# Neural-network predictions for materials that may not exist (not simulated directly)

crystal, functional, remark, barrier height Φ_Bn [eV]
VRh on Ge(111), ML-r2SCAN with HSE06 band edges, this method failed a lab check, 0.60
YB₁₂/Ge(110) interface, ML-r2SCAN with HSE06 band edges, this method failed a lab check, 0.47
Ag/c-BN(001) interface, ML-r2SCAN with HSE06 band edges, this method failed a lab check, 3.06
Lu₃Si₅/N-terminated diamond(100) interface, ML-r2SCAN with HSE06 band edges, this method failed a lab check, 3.25
"YNi/Si(100) interface, with F segregation", ML-r2SCAN with HSE06 band edges, this method failed a lab check, 0.30
Ni₂In/ZnO(101̄0) interface, ML-r2SCAN with HSE06 band edges, this method failed a lab check, 0.07
TiOs/ZnTe(001) interface, ML-r2SCAN with HSE06 band edges, this method failed a lab check, 1.30
YH2 on diamond(001), ML-r2SCAN with HSE06 band edges, this method failed a lab check, 4.33
ScNi₂Ga/β-Ga₂O₃(010) interface, ML-r2SCAN with HSE06 band edges, this method failed a lab check, 0.12
TiPt3 on InAs(110), ML-r2SCAN with HSE06 band edges, this method failed a lab check, -0.42
"V₂AlC/Si(110) interface, with Te segregation", ML-r2SCAN with HSE06 band edges, this method failed a lab check, 0.17
Mo₃Ga/3C-SiC(110) interface, ML-r2SCAN with HSE06 band edges, this method failed a lab check, 0.50
Hf2Cu on 4H-SiC(000-1), ML-r2SCAN with HSE06 band edges, this method failed a lab check, 1.00
Zr₂Pd/3C-SiC(100) interface, ML-r2SCAN with HSE06 band edges, this method failed a lab check, 0.29
ZrAl₃/ZnO(101̄0) interface, ML-r2SCAN with HSE06 band edges, this method failed a lab check, -0.35
RhGa on 6H-SiC(000-1), ML-r2SCAN with HSE06 band edges, this method failed a lab check, 1.25